Surrogate-model predictions

tetragonal SrTiO3, lanthanum on the strontium site beside copper on the titanium site; surrogate HSE06; binding energy (positive if they attract) (Fermi level at the host's own trapped hole's level): 0.02 eV
zinc-blende ZnS, Ca on Zn's site next to In on Zn's site; ML-predicted HSE06; fixed-charge binding energy for Ca_Zn(0) + In_Zn(0) → Ca_Zn–In_Zn(0): 0.02 eV
3C-SiC, K_C-O_C pair; ML-HSE06; energy gain upon K_C(-1) + O_C(0) → K_C–O_C(-1): 2.49 eV
bulk hexagonal BN, complex of Mg occupying one B site and an interstitial Mn atom at nearest-neighbour separation; ML-estimated HSE06; binding energy for Mg_B(-1) + Mn_i(+2) → Mg_B–Mn_i(+1): 3.61 eV
monoclinic HfO2, Hf at an O site paired with Se on the O site; estimated HSE06; energy released by the reaction Hf_O(+4) + Se_O(0) → Hf_O–Se_O(+4): 1.28 eV
Hf0.5Zr0.5O2 in hafnia's polar orthorhombic form, with Hf and Zr in alternate (001) planes, vacancy of Zr next to interstitial Cu; ML-HSE06; reaction energy gain for v_Zr(-3) + Cu_i(+2) → v_Zr–Cu_i(-1): 3.64 eV
rutile SnO2 [P42/mnm], empty O lattice site directly beside a single Zr atom replacing Sn; estimated HSE06; energy lowering upon pairing, Zr_Sn(0) + v_O(+2) → Zr_Sn–v_O(+2): 0.11 eV
α-quartz SiO2, Li on Si's site next to interstitial Na; ML-predicted HSE06; complex binding energy, Li_Si(-2) + Na_i(+1) → Li_Si–Na_i(-1): 3.13 eV
cubic Y2O3 [Ia-3], complex of a single C atom replacing O and an extra H atom between lattice sites at nearest-neighbour separation; surrogate HSE06; energy lowering upon pairing, C_O(-2) + H_i(-1) → C_O–H_i(-3): -0.44 eV
wurtzite GaN, 1NN complex of an extra Li atom between lattice sites with substitutional Hf on the Ga site; ML-estimated HSE06; binding energy evaluated at the valence band's top: -0.39 eV
wurtzite AlN, 1NN complex of substitutional Ca on the Al site with Sr at a site normally held by Al; ML-HSE06; binding energy (positive if they attract) (Fermi level at the conduction band's bottom): -0.49 eV
sinoite (Si2N2O), nearest-neighbor pair of substitutional Re on the Si sublattice and Al substituting for Si; ML-estimated HSE06; energy released by the reaction Al_Si(0) + Re_Si(+2) → Al_Si–Re_Si(+2): 1.48 eV
α-Al2O3, Cl occupying one O site immediately neighbouring substitutional As on the O site; ML-predicted HSE06; binding energy (attraction positive) for As_O(+5) + Cl_O(+1) → As_O–Cl_O(+6): -1.17 eV
litharge-type SnO, Zr_Sn-Li_i pair; surrogate HSE06; binding energy for E_F pinned at mid-gap: 0.05 eV
monoclinic ZrO2 [P21/c], C substituting for O and the W-on-Zr substitution on neighbouring sites; ML-HSE06; reaction energy gain for C_O(+3) + W_Zr(+1) → C_O–W_Zr(+4): 0.51 eV
zinc-blende SiGe [F-43m], B_Si-Na_i complex, an ordered alloy; estimated HSE06; complex binding energy with E_F at the valence band's top: 0.34 eV
diamond cubic Si [Fd-3m], interstitial C in the first coordination shell of one P atom in place of a host Si atom; estimated HSE06; neutral binding energy: 0.99 eV
hexagonal GeO2, Lu on Ge's site next to Nb on Ge's site; estimated HSE06; energy lowering upon pairing, Lu_Ge(0) + Nb_Ge(+1) → Lu_Ge–Nb_Ge(+1): 0.57 eV
zinc-blende GaAs, single N interstitial immediately neighbouring the W-on-Ga substitution; ML-estimated HSE06; complex binding energy, W_Ga(+1) + N_i(0) → W_Ga–N_i(+1): 1.11 eV
zinc-blende InP, Ni on In's site next to Sr on In's site; ML-predicted HSE06; charge-conserving binding energy for Ni_In(0) + Sr_In(+1) → Ni_In–Sr_In(+1): 0.55 eV
ZnTe [F-43m], nearest-neighbor pair of a Co_i interstitial and a strontium atom occupying a zinc site; ML-estimated HSE06; complex binding energy for total charge -1: 0.14 eV
β-Ga2O3, B_Ga substitutional defect as a nearest neighbour of one Cd atom in place of a host Ga atom; surrogate HSE06; pair binding energy (B_Ga(+1) + Cd_Ga(+1) → B_Ga–Cd_Ga(+2)): 0.33 eV
rock-salt MgO, Cd on Mg's site next to Li on Mg's site; surrogate HSE06; binding energy with pair and constituents neutral: 1.14 eV
β-Si3N4, nearest-neighbor pair of Ge at a Si site and Ca in place of one Si atom; ML-estimated HSE06; charge-neutral pair binding energy: 0.23 eV
bixbyite In2O3, Lu on In's site next to interstitial Fe; surrogate HSE06; binding energy (positive if they attract) (Fermi level at mid-gap): 0.13 eV
germanium, Bi_Ge substitution next to a Mo atom occupying a Ge site; surrogate HSE06; neutral binding energy: 0.55 eV
wurtzite ZnO, zinc vacancy beside silver replacing a zinc atom; estimated HSE06; Fermi-level-dependent binding energy at the conduction band's bottom: -0.77 eV
hexagonal La2O3 [P-3m1], V_O-Cr_i pair; ML-HSE06; binding energy associated with v_O(+2) + Cr_i(+4) → v_O–Cr_i(+6): -0.69 eV
crystalline InGaZnO4, with Ga and Zn ordered in rows, Ba on In's site next to a vacancy of In; ML-estimated HSE06; energy released by the reaction Ba_In(0) + v_In(0) → Ba_In–v_In(0): 1.78 eV
zinc-blende BAs, Ag_B-O_i complex; ML-HSE06; complex binding energy for total charge -1: 0.38 eV
zinc-blende CdTe, Be at an interstitial site adjacent to Re at a site normally held by Cd; ML-HSE06; binding energy (positive if they attract) (Re_Cd(+1) + Be_i(+2) → Re_Cd–Be_i(+3)): -0.54 eV
zinc-blende GaSb, complex of interstitial Ni and the Ni_i defect at nearest-neighbour separation; estimated HSE06; neutral binding energy: 0.11 eV